HfOs on GaN(000-1) by ML-r²SCAN with HSE06 band edges (remark: this method failed a lab check) -> E_c − E_F at the interface 1.13 eV
MgCu2/ZnO(0001) contact by ML-r²SCAN with HSE06 band edges (remark: this method failed a lab check) -> E_c − E_F at the interface -0.44 eV
Mo3Si/AlGaN2(000-1) contact by ML-r²SCAN with HSE06 band edges (remark: this method failed a lab check) -> E_c − E_F at the interface 1.54 eV
VPt2/AlP(001) contact by ML-r²SCAN with HSE06 band edges (remark: this method failed a lab check) -> E_c − E_F at the interface 0.82 eV
Pt2Sn3/6H-SiC(0001) contact by ML-r²SCAN with HSE06 band edges (remark: this method failed a lab check) -> E_c − E_F at the interface 1.35 eV
Mg3La/3C-SiC(100) contact by ML-r²SCAN with HSE06 band edges (remark: this method failed a lab check) -> E_c − E_F at the interface 0.32 eV
TaN/Ge(100) contact by ML-r²SCAN with HSE06 band edges (remark: this method failed a lab check) -> E_c − E_F at the interface 0.71 eV
MoPt2Si3/H-terminated diamond(110) contact by ML-r²SCAN with HSE06 band edges (remark: this method failed a lab check) -> E_c − E_F at the interface 4.91 eV
ZrCr2/Si(110) contact by ML-r²SCAN with HSE06 band edges (remark: this method failed a lab check) -> E_c − E_F at the interface 0.37 eV
VPd2/CdTe(001) contact by ML-r²SCAN with HSE06 band edges (remark: this method failed a lab check) -> E_c − E_F at the interface 0.46 eV
CaAg/GaN(000-1) contact by ML-r²SCAN with HSE06 band edges (remark: this method failed a lab check) -> E_c − E_F at the interface 0.93 eV
NbIr3/SiGe(100) contact by ML-r²SCAN with HSE06 band edges (remark: this method failed a lab check) -> E_c − E_F at the interface 0.70 eV